* Ca₂V₂O₇ (P1̄): ML-HSEsol ΔE_f -2.91 eV atom⁻¹
* (100) Ra₄ZnO surface (Cmcm): ML-r2SCAN electron work function 2.26 eV
* AlN/Mg₀.₂₅Cd₀.₁₂₅Zn₀.₆₂₅O interface, pseudomorphic on GaN(0001): ML-HSE06+SOC (remark: this method failed a lab check) band offset CBM(Mg₀.₂₅Cd₀.₁₂₅Zn₀.₆₂₅O) − CBM(AlN) -1.58 eV
* (102) C₄₄H₃₀N₄ surface (P1̄), from the bulk band edges: ML-HSE06 VBM depth below vacuum 5.50 eV
* YGeAsO6 (P312): ML-HSE06 ΔE_f -2.19 eV atom⁻¹
* (211) Ag₅In₂Ga surface (I4/mcm): ML-LDA electron work function 4.52 eV
* fcc Rh, dilute Ru impurity: ML-r2SCAN solution energy referenced to the solute's elemental chemical potential 0.11 eV
* (221) Ba₃H₅Cl surface (Cmcm): ML-r2SCAN VBM depth below vacuum 4.27 eV
* FePtZn₆ (Fm3̄m): ML-r2SCAN modulus of elasticity in shear 48.3 GPa
* crystalline PtW on a HfSiO₄ substrate: ML-r2SCAN (remark: a learned potential made the glass; this method failed a lab check) effective gate work function φ_m,eff 4.85 eV
* amorphous Al72Ta21Nb7 oxide: ML-r2SCAN with HSE06's shift (remark: a learned potential made the glass; this method failed a lab check) estimated E_g (Tauc) 4.64 eV
* Nd₂FeGe₂ (C2/m): ML-PBEsol compression modulus 84 GPa
* InAs/HgMgSe (Hg fraction 0.3125) interface, pseudomorphic on InAs(110): ML-HSE06+SOC (remark: this method failed a lab check) band offset CBM(Hg₀.₃₁₂₅Mg₀.₆₈₇₅Se) − CBM(InAs) 0.50 eV
* amorphous Ge17Sb33Se34Te16: an ML model of a learned potential mass density ρ_m 5.32 g/cm3
* amorphous (Al₂O₃)₀.₃₈₉(ZnO)₀.₂₉₂(TiO₂)₀.₁₅₃(CaO)₀.₁₆₇: ML-r2SCAN (remark: a learned potential made the glass) zero-frequency dielectric constant 11.2
* (201) V₄ZnTe₁₂Au surface (Pm): ML-r2SCAN electron work function 4.99 eV
* (101̄2) Zr₃SiN₂ surface (P6₃/mmc): ML-r2SCAN electron work function 3.36 eV
* In₀.₇₅Al₀.₁₈₇₅Ga₀.₀₆₂₅As₀.₆₂₅Sb₀.₃₇₅/InAlAs (In fraction 0.3125) interface, pseudomorphic on InP(001): ML-HSE06+SOC (remark: this method failed a lab check) band offset CBM(In₀.₃₁₂₅Al₀.₆₈₇₅As) − CBM(In₀.₇₅Al₀.₁₈₇₅Ga₀.₀₆₂₅As₀.₆₂₅Sb₀.₃₇₅) 0.51 eV
* SrMo2O6 (C2/m): ML-r2SCAN+U and HSE06 high-frequency dielectric constant 4.35
* RhAs2 (P21/c), O on As's site, in the growth that favours it most: ML-r2SCAN with HSE06 band edges (remark: further charges may be stable) midgap formation energy 1.67 eV
* MnPdSeO₆ (P3̄1c): ML-r2SCAN+U modulus of elasticity in shear 70 GPa
* FeCu5Ni2 (P4/mmm): ML-r2SCAN ΔE_f 0.03 eV atom⁻¹
* LiCuAl₂S₄ (I4̄2m), neutral point defect V_{Cu}, under copper-rich conditions: ML-r2SCAN defect formation enthalpy ΔH_f 0.78 eV
* (102) Zr₆Si₇Ir₄Pd surface (Fmmm): ML-r2SCAN electron work function 4.14 eV